Neural-network predictions for real and hypothetical materials (not simulated directly)

ML-r2SCAN meta-GGA run on Ba3P2Te6 (R-3c, no. 167) (remark: without LO-TO splitting) finished: highest zone-center phonon frequency = 342 cm-1
ML-r²SCAN+rVV10 run on Rb3Sb2Os2Br17 (P21/c) (remark: without LO-TO splitting) finished: highest zone-center phonon frequency = 246 cm-1
ML-r2SCAN meta-GGA run on Ba2InSi6Bi9PbO30 (P-1, no. 2) (remark: without LO-TO splitting) finished: highest zone-center phonon frequency = 989 cm-1
ML-PBEsol+U run on Ni2O3 (nickel(III) oxide) (Pmmn, no. 59) (remark: without LO-TO splitting) finished: highest zone-center phonon frequency = 664 cm-1
ML-r²SCAN+U run on Ra2VO9P2 (C2/c, no. 15) (remark: without LO-TO splitting) finished: highest zone-center phonon frequency = 1168 cm-1
ML-r2SCAN meta-GGA run on BeP2 (Pna21) (remark: without LO-TO splitting) finished: highest zone-center phonon frequency = 627 cm-1
ML-r²SCAN+U run on Fe4CaBaO7 (Cc, no. 9) (remark: without LO-TO splitting) finished: highest zone-center phonon frequency = 699 cm-1
ML-r²SCAN+U run on Ni3Mg3H8F4 (P1, no. 1) (remark: without LO-TO splitting) finished: highest zone-center phonon frequency = 1970 cm-1
ML-r2SCAN meta-GGA run on FeNd3O6 (Cmc21, no. 36) (remark: without LO-TO splitting) finished: highest zone-center phonon frequency = 637 cm-1
ML-r²SCAN+rVV10 run on Al3CuSb2Se2 (P-4m2, no. 115) (remark: without LO-TO splitting) finished: highest zone-center phonon frequency = 367 cm-1
ML-r2SCAN meta-GGA run on Zn2PdO4 (I4/mcm) (remark: without LO-TO splitting) finished: highest zone-center phonon frequency = 658 cm-1
ML-r2SCAN meta-GGA run on Ga4Pd13Ca6 (Cm, no. 8) (remark: without LO-TO splitting) finished: highest zone-center phonon frequency = 258 cm-1
ML-r2SCAN meta-GGA run on ZnSrBaC2O7 (P-1, no. 2) (remark: without LO-TO splitting) finished: highest zone-center phonon frequency = 1430 cm-1
ML-r²SCAN+U run on Sr2Ca2V3PO12 (Pmc21) (remark: without LO-TO splitting) finished: highest zone-center phonon frequency = 1020 cm-1
ML-HSE06 hybrid DFT run on EuHo6O20P4 (P-1, no. 2) (remark: without LO-TO splitting) finished: highest zone-center phonon frequency = 1121 cm-1
ML-r2SCAN meta-GGA run on ordered Ba0.5Ca0.5SO4 (R-3m, no. 166) (remark: without LO-TO splitting) finished: highest zone-center phonon frequency = 1181 cm-1
ML-r²SCAN+U run on FeBe2Y2Si2O10 (P21/c, no. 14) (remark: without LO-TO splitting) finished: highest zone-center phonon frequency = 1029 cm-1
ML-r2SCAN meta-GGA run on Pd6V3La3Ba5O22 (P63/mmc, no. 194) (remark: without LO-TO splitting) finished: highest zone-center phonon frequency = 854 cm-1
ML-r2SCAN meta-GGA run on K9Cs6Sb3As2F40 (P63mc, no. 186) (remark: without LO-TO splitting) finished: highest zone-center phonon frequency = 680 cm-1
ML-r2SCAN meta-GGA run on LiAg2NbSeS3 (Pmn21) (remark: without LO-TO splitting) finished: highest zone-center phonon frequency = 443 cm-1
ML-r²SCAN+U run on Bi2MgHO6 (R3) (remark: without LO-TO splitting) finished: highest zone-center phonon frequency = 2108 cm-1
ML-r2SCAN meta-GGA run on HfCuCsSe2S (Cmcm, no. 63) (remark: without LO-TO splitting) finished: highest zone-center phonon frequency = 301 cm-1
ML-r²SCAN+rVV10 run on Fe(C3H6O)2(HfCN)2 (P-1, no. 2) (remark: without LO-TO splitting) finished: highest zone-center phonon frequency = 3260 cm-1
ML-r²SCAN+rVV10 run on Tl3SiPtS4 (P63cm, no. 185) (remark: without LO-TO splitting) finished: highest zone-center phonon frequency = 572 cm-1
ML-HSEsol run on BiTaO4 (bismuth tantalate) (C2/c, no. 15) (remark: without LO-TO splitting) finished: highest zone-center phonon frequency = 835 cm-1
ML-r²SCAN+rVV10 run on NbAu3Te4 (P-43m, no. 215) (remark: without LO-TO splitting) finished: highest zone-center phonon frequency = 225 cm-1
ML-r2SCAN meta-GGA run on TaNaO4 (Aem2, no. 39) (remark: without LO-TO splitting) finished: highest zone-center phonon frequency = 1025 cm-1
ML-r2SCAN meta-GGA run on NiTmSb (F-43m, no. 216) (remark: without LO-TO splitting) finished: highest zone-center phonon frequency = 180 cm-1
ML-r2SCAN meta-GGA run on NpCdRa2O6 (Fm-3m, no. 225) (remark: without LO-TO splitting) finished: highest zone-center phonon frequency = 709 cm-1
ML-r2SCAN meta-GGA run on Ru4BiY3O14 (R-3m, no. 166) (remark: without LO-TO splitting) finished: highest zone-center phonon frequency = 688 cm-1
ML-r2SCAN meta-GGA run on Er2(Se2O4)(HPO3)2·4H2O (P-1, no. 2) (remark: without LO-TO splitting) finished: highest zone-center phonon frequency = 3673 cm-1
ML-r2SCAN meta-GGA run on Au3Yb (Pmmn, no. 59) (remark: without LO-TO splitting) finished: highest zone-center phonon frequency = 139 cm-1